Within ML-r2SCAN with HSE06's shift, non-crystalline Se0.44As0.29Sb0.27 (remark: a learned potential made the glass; this method failed a lab check) is found to have an estimated Tauc gap of 1.11 eV.
amorphous Zr53Fe47 oxynitride with 55% N was studied in ML-r2SCAN with HSE06's shift (remark: a learned potential made the glass; this method failed a lab check), where its estimated Tauc gap equals 2.88 eV.
Within ML-r2SCAN with HSE06's shift, non-crystalline Se0.86S0.1Bi0.04 (remark: a learned potential made the glass; this method failed a lab check) is found to have an estimated Tauc gap of 1.43 eV.
non-crystalline Ta0.53La0.17Ge0.16Ti0.14O2.18 was studied in ML-r2SCAN with HSE06's shift (remark: a learned potential made the glass; this method failed a lab check), where its estimated Tauc gap equals 4.57 eV.
non-crystalline boron aluminum oxynitride (Al/(B+Al) = 0.19, N/(N+O) = 0.83) was studied in ML-r2SCAN with HSE06's shift (remark: a learned potential made the glass; this method failed a lab check), where its estimated Tauc gap equals 4.49 eV.
Within ML-r2SCAN with HSE06's shift, non-crystalline Te0.48Ge0.27S0.25 (remark: a learned potential made the glass; this method failed a lab check) is found to have an estimated Tauc gap of 0.80 eV.
non-crystalline Si0.97Mg0.03O1.97 was studied in ML-r2SCAN with HSE06's shift (remark: a learned potential made the glass; this method failed a lab check), where its estimated Tauc gap equals 7.75 eV.
Within ML-r2SCAN with HSE06's shift, non-crystalline Te0.51Ge0.32As0.17 (remark: a learned potential made the glass; this method failed a lab check) is found to have an estimated Tauc gap of 0.54 eV.
non-crystalline Se0.42Pb0.41S0.17 was studied in ML-r2SCAN with HSE06's shift (remark: a learned potential made the glass; this method failed a lab check), where its estimated Tauc gap equals 1.31 eV.
amorphous Hf79Ti15Si6 oxide was studied in ML-r2SCAN with HSE06's shift (remark: a learned potential made the glass; this method failed a lab check), where its estimated Tauc gap equals 4.35 eV.
non-crystalline Hf0.61Sr0.29La0.1O1.66 was studied in ML-r2SCAN with HSE06's shift (remark: a learned potential made the glass; this method failed a lab check), where its estimated Tauc gap equals 5.49 eV.
Within ML-r2SCAN with HSE06's shift, amorphous Si40Ti39N21 oxide (remark: a learned potential made the glass; this method failed a lab check) is found to have an estimated Tauc gap of 4.25 eV.
non-crystalline Ge0.4Sb0.31S0.29 was studied in ML-r2SCAN with HSE06's shift (remark: a learned potential made the glass; this method failed a lab check), where its estimated Tauc gap equals 0.36 eV.
non-crystalline La0.56Al0.23Zr0.17Ti0.04O1.61 was studied in ML-r2SCAN with HSE06's shift (remark: a learned potential made the glass; this method failed a lab check), where its estimated Tauc gap equals 5.03 eV.
amorphous Ge30Se67W3 was studied in ML-r2SCAN with HSE06's shift (remark: a learned potential made the glass; this method failed a lab check), where its estimated Tauc gap equals 1.61 eV.
Within ML-r2SCAN with HSE06's shift, non-crystalline Se0.49Ge0.29In0.18Te0.04 (remark: a learned potential made the glass; this method failed a lab check) is found to have an estimated Tauc gap of 0.84 eV.